crystal	symmetry	system	method	remark	result
tetragonal NiCu2Ge7	I4/mmm, No. 139	-	ML-DFT-r2SCAN	-	formation energy per atom 0.16 eV atom⁻¹
tetragonal Mo2La2O7	I41/a, No. 88	-	ML-r2SCAN+U	-	electron effective mass 1.85 m0
film of Pd(111) on SrO-ended cubic perovskite-structured SrTiO3(001)	-	-	ML-r2SCAN+rVV10 with HSE06 band edges	-	Schottky barrier to the conduction band 1.75 eV
Co2Si/AlN(10-10) stack	-	-	ML-DFT-r2SCAN	-	interface energy per unit area 2.66 J/m2
TaP(103) on top of Ge4As2Te7(0001)	-	-	ML-r2SCAN+rVV10 with HSE06 band edges	this method failed a lab check	Schottky barrier to the conduction band 0.14 eV
hexagonal RhVAs	P-62m, No. 189	-	ML-DFT-r2SCAN	-	electron-phonon resistivity at 300 K 169 micro-ohm cm
C2/m AlNbO4(001) on Cmce KO(010)	-	-	ML-r2SCAN+rVV10 with HSE06 band edges	-	valence band offset ΔE_v (positive if lower in KO) -2.66 eV
Im-3m Nb(100) on P63/mmc Li3P(0001)	-	-	ML-r2SCAN+rVV10	this method failed a lab check	work of separation W_sep 1.52 J/m2
AlSb0.25As0.75/Ga0.25Al0.75Sb heterojunction on a (001) InP substrate	-	-	ML-HSE06 + SOC	this method failed a lab check	valence band offset ΔE_v (positive if lower in Al0.75Ga0.25Sb) -0.74 eV
Ga0.5625Al0.4375As/In0.125Al0.0625Ga0.8125As0.6875Sb0.3125 heterojunction on a (001) GaAs0.875P0.125 substrate	-	-	ML-HSE06 + SOC	this method failed a lab check	valence band offset ΔE_v (positive if lower in In0.125Al0.0625Ga0.8125As0.6875Sb0.3125) -0.77 eV
rhombohedral InZnPSe	R3m, No. 160	La on the Zn site, growth conditions most conducive to defect formation	ML-r2SCAN+rVV10 with HSE06 band edges	further charges may be stable	formation energy for E_F in the middle of the band gap 1.62 eV
film of Zr(0001) on wolframite-structured MgWO4(010)	-	-	ML-r2SCAN+rVV10 with HSE06 band edges	-	Schottky barrier to the conduction band 0.55 eV
K4CaBi2	P21/c	-	ML-r2SCAN, quasi-harmonic to first order	-	r2SCAN-calculated average linear thermal expansivity at T = 300 K 30.0 ppm/K
RbBi(CO3)2	P21	-	ML-DFT-r2SCAN	-	static dielectric constant 11.1
Ba on ZnTe(001)	-	-	ML-DFT-r2SCAN	-	interface energy per unit area -3.83 J/m2
BaSnO3(100)/AlGaAs2(001) [zincblende (100)] interface	-	-	ML-r2SCAN+rVV10 with HSE06 band edges	-	valence band offset ΔE_v (positive if lower in AlGaAs2) -2.08 eV
triclinic Ta4Cu7O19	P1, No. 1	-	ML-DFT-r2SCAN	-	effective mass of holes 9.1 m0
Pd2Ga/AlGaAs2(001) stack	-	-	ML-DFT-r2SCAN	-	interface energy per unit area 0.90 J/m2
AlSiOxNy glass (Al:Si = 66:34, O:N = 85:15)	-	-	ML-r2SCAN with HSE06's shift	a learned potential made the glass; this method failed a lab check	predicted Tauc optical gap 5.53 eV
hexagonal lithium hexafluorohafnate	P-62m, No. 189	neutral Li-site vacancy, lithium chemical potential at its upper limit	ML-DFT-r2SCAN	-	E_f 8.21 eV
film of Co(0001) on FeSi-structured CoSi(001)	-	-	ML-r2SCAN+rVV10	this method failed a lab check	work of separation W_sep 3.87 J/m2
In0.125Al0.875As0.5625Sb0.4375/In0.5Al0.5P on InP(001)	-	-	ML-HSE06 + SOC	this method failed a lab check	conduction band offset ΔE_c (positive if lower in In0.125Al0.875As0.5625Sb0.4375) -0.33 eV
monoclinic RbHB2P2O9	P21/c, No. 14	-	ML-DFT-HSE06	-	predicted band-gap energy 7.89 eV
(201)-oriented tetragonal Ga5ZnMnNb surface	P4/mbm, No. 127	-	ML-DFT-r2SCAN	-	DFT-r2SCAN adsorption energy of atomic nitrogen -0.57 eV
LaMg2(100) on top of BeSe(110)	-	-	ML-r2SCAN+rVV10 with HSE06 band edges	this method failed a lab check	Schottky barrier to the conduction band 1.08 eV
monoclinic ThBePO4N	P21/c, No. 14	Be-site vacancy	ML-r2SCAN with HSE06 band edges	further charges may be stable	donor level (+/0) above E_v 1.02 eV
TiFeBaO4	Imma	-	ML-r2SCAN+U	-	formation energy per atom -2.77 eV atom⁻¹
a-Al2O3 with a crystalline IrMoC2 metal gate, with 7 interfacial O atoms per nm²	-	-	ML-DFT-r2SCAN	a learned potential made the glass	work per unit area to separate the interface without relaxation 1.79 J/m2
orthorhombic FeMn3NiF11	Pna21, No. 33	-	ML-DFT-r2SCAN	-	shear modulus μ 31.2 GPa
film of Pd(001) on calcite-structured MgCO3(10−14)	-	-	ML-r2SCAN+rVV10 with HSE06 band edges	-	Schottky barrier to the conduction band 3.13 eV
K4SnSi7As12	C2/c	Sn migration by the interstitial mechanism, charge: 3, path: the easiest	ML-r2SCAN on a learned potential's paths	-	barrier height for migration 0.52 eV
orthorhombic HfGeTe4	Cmc21, No. 36	-	ML-r2SCAN+rVV10	-	predicted band-gap energy 0.45 eV